Neural-network predictions for materials that may not exist (not simulated directly).

According to ML-r2SCAN, Ni5Ga (space group Cmmm) has an imaginary part of the dielectric constant due to interband transitions at 3 eV of 10.

According to ML-r2SCAN, HfMg6Al6ZnIn5Ga5 (space group P3m1) has an imaginary part of the dielectric constant due to interband transitions at 3 eV of 14.

At the ML-r2SCAN level, RuPd2B (space group P4mm) shows an imaginary part of the dielectric constant due to interband transitions at 3 eV of 13.

At the ML-r2SCAN level, La2AuZn3Ge4 (space group P-4m2) shows an imaginary part of the dielectric constant due to interband transitions at 3 eV of 17.

According to ML-r2SCAN, Yb2Ho2Ga11Ni2Ir (space group P1) has an imaginary part of the dielectric constant due to interband transitions at 3 eV of 17.

According to ML-r2SCAN, La3IrPd2Sn3 (space group P-62m) has an imaginary part of the dielectric constant due to interband transitions at 3 eV of 16.

According to ML-r2SCAN, NbCu2 (space group Fd-3m) has an imaginary part of the dielectric constant due to interband transitions at 3 eV of 16.

At the ML-r2SCAN level, ScRhZn4 (space group Cmmm) shows an imaginary part of the dielectric constant due to interband transitions at 3 eV of 15.

At the ML-r2SCAN level, SrLaAl4 (space group F-43m) shows an imaginary part of the dielectric constant due to interband transitions at 3 eV of 14.

According to ML-r2SCAN, VIr2Ru2Rh (space group F-43m) has an imaginary part of the dielectric constant due to interband transitions at 3 eV of 25.

At the ML-r2SCAN level, Ba3CuAu (space group C2/m) shows an imaginary part of the dielectric constant due to interband transitions at 3 eV of 4.0.

At the ML-r2SCAN level, Sr2NiPt4Ge3 (space group P-4m2) shows an imaginary part of the dielectric constant due to interband transitions at 3 eV of 8.

At the ML-r2SCAN level, BiLa8S4 (space group P321) shows an imaginary part of the dielectric constant due to interband transitions at 3 eV of 6.6.

According to ML-r2SCAN, TiC3 (space group P2/c) has an imaginary part of the dielectric constant due to interband transitions at 3 eV of 10.

According to ML-r2SCAN, Ti6Ir2N (space group C2/m) has an imaginary part of the dielectric constant due to interband transitions at 3 eV of 17.

At the ML-r2SCAN level, Rh4GaRu (space group I4/m) shows an imaginary part of the dielectric constant due to interband transitions at 3 eV of 17.